Surrogate-model predictions (not first-principles results):

## BaNiTeN2O2F10 (C2/c)
ML-r2SCAN+rVV10 results
hole mass: 15.3 m_e

## AlIn3Zr4 (P4/mmm, No. 123)
ML-r²SCAN results
shear modulus: 56 GPa

## a-Y0.67Mg0.33O1.34
ML-r2SCAN+rVV10 results
remark: a learned potential made the glass
formation energy: -3.51 eV/atom

## crystalline IrNi on top of HfSiO4
ML-r²SCAN results
remark: a learned potential made the glass; this method failed a lab check
effective work function: 5.20 eV

## ThNa2P2(0001) slab (P-3m1, No. 164), from the bulk band edges
ML-r2SCAN+rVV10 results
ionization energy: 2.66 eV

## Al16Ga15YAs32 (I-42m, No. 121)
ML-r2SCANh results
predicted band gap: 2.01 eV

## a-Si-N (21 at.% N, balance Si, 3.190 g/cc)
ML-r2SCAN+rVV10 results
remark: a learned potential made the glass
formation energy: -0.09 eV/atom

## NbTe3I (C2/c), temperature: 300
ML-r2SCAN+rVV10 results
mean lattice thermal conductivity with one isotope of each element at 300 K by the Boltzmann equation in r2SCAN: 1.72 W/(m K)

## crystalline ReZr on top of ZrO2
ML-r²SCAN results
remark: a learned potential made the glass; this method failed a lab check
effective work function: 3.60 eV

## monolayer BiOBr on Cu(100)
ML-r2SCAN+rVV10 results
unrelaxed work of separation: 0.50 J/m²

## Ba6NaS5 (Cmcm), (131) surface
ML-r2SCAN+rVV10 results
work function: 1.96 eV

## copper barium tin sulfide (BaCu2SnS4) (I222, No. 23), (010)-oriented surface, from the bulk band edges
ML-HSE06 results
ionization energy: 5.59 eV

## Sn2Al (P2/m, No. 10)
ML-r²SCAN results
shear modulus: 15.9 GPa

## GaNi4Tm(110) slab (F-43m, No. 216)
ML-r²SCAN results
surface energy: 1.86 J/m2

## AlSiS (R-3m, No. 166), temp. 300 K
ML-r2SCAN+rVV10 results
isotopically pure lattice thermal conductivity: 31.1 W/(m K)

## PtNbZr2(102) slab (P4/mmm, No. 123)
ML-r²SCAN results
work function: 4.02 eV

## Mg3CdH28C16S12 (R-3m)
ML-r²SCAN results
static dielectric constant: 4.51

## a-Si0.67B0.18Ba0.15O1.76
ML-r2SCAN+rVV10 results
remark: a learned potential made the glass
density: 2.81 g/cm³

## Ge5RuO12(010) slab (Cmmm, No. 65)
ML-r2SCAN+rVV10 results
ionization energy: 6.91 eV

## Ir4MgSi3 (P4/mmm)
ML-r²SCAN results
bulk modulus: 247 GPa

## VO(AsO4) (Pnma), (001) surface
ML-r²SCAN results
ionization energy: 8.11 eV

## amorphous Ta0.9Zr0.1O2.45 on monolayer WSe2
ML-r2SCAN with hybrid band edges results
remark: a learned potential made the glass; this method failed a lab check
electron barrier: 0.29 eV

## V3Bi on top of HfSiO4, with 7 O/nm² at the interface
ML-r²SCAN results
remark: a learned potential made the glass
unrelaxed work of separation: 1.24 J/m²

## a-Si0.8Ca0.17Mg0.03O1.8
ML-r2SCAN+rVV10 results
remark: a learned potential made the glass
formation energy: -3.04 eV/atom

## WRu2Ni3Cs3O12(21-30) slab (P6_3/m, No. 176), from the bulk band edges
ML-r2SCAN+U results
ionization energy: 3.94 eV

## Ti2YN3(001) slab (Immm, No. 71)
ML-r²SCAN results
surface energy: 1.41 J/m2

## SrFe2F8 (P-3m1, No. 164)
ML-r2SCAN and r2SCAN+rVV10 results
static dielectric constant: 8.0

## CdMg3Hg4S8 (C2, No. 5)
ML-r2SCAN+rVV10 results
bulk modulus: 61 GPa

## Zn2PdBa (Cmcm, No. 63)
ML-PBEsol with spin–orbit coupling results
phonon-limited resistivity at 300 K: 34.0 μΩ cm

## ReP32Si31 (P-43m, No. 215)
ML-r²SCAN results
shear modulus: 58 GPa

## WTiC2(0001) slab (P6_3/mmc, No. 194)
ML-r²SCAN results
adsorption energy of O by r2SCAN: -2.20 eV

## Sc5O10Te2I3 (C2/m, No. 12)
ML-r²SCAN results
formation energy: -2.61 eV/atom